ML estimates for possibly hypothetical materials (not calculations).

Formula, Space group, System, Theory, Remark, Result
NaLi₂LaAs₂, "P3̄m1, trigonal", "Na vacancy (V(Na)), in the growth that favours it most", ML-r2SCAN with HSE06 band edges, further charges may be stable, defect formation energy E^f for a mid-gap Fermi level 0.4 eV
Ge₂ZrMnN, "Cmcm, orthorhombic", -, ML-r2SCAN, -, shear modulus 68 GPa
monolayer Bi2Te3 on IrO2(110), -, -, ML-r2SCAN+rVV10 with HSE06 band edges, this method failed a lab check, electron injection barrier -0.3 eV
HfThP₄O₁₄, "I4̄2m, tetragonal", -, ML-r2SCAN, -, static k value 8
NbV2W7C3N, P-3m1, -, ML-r2SCAN, -, E_form -0.3 eV atom⁻¹
two-layer Nb₂SiTe₄ slab, -, -, ML-r2SCAN+rVV10, this method failed a lab check, work of separation W_sep 0.33 J/m2
Mg₃Ge₃Au₆S₄O₈, "P2₁/c, monoclinic", at 300 K, ML-r2SCAN+rVV10, -, κ_L (isotopically pure) 2.1 W m-1 K-1
NaMoH₂F₈, "Cccm, orthorhombic", -, ML-r2SCAN+U, -, E_form -2.4 eV atom⁻¹
monolayer SnS2 on In(001), -, -, ML-r2SCAN+rVV10, -, rigid work of separation 0.9 J/m2
TiO2, C2/m, "neutral Ti vacancy, Ti-rich", ML-r2SCAN, -, formation energy 13.5 eV
MgMn2Se3, P21/m, -, ML-r2SCAN+rVV10, -, K_0 52 GPa
MgSiAs₂(110)/LaOF(001) junction, -, -, ML-r2SCAN+rVV10 with HSE06 band edges, -, valence band offset E_v(MgSiAs₂) − E_v(LaOF) 2.8 eV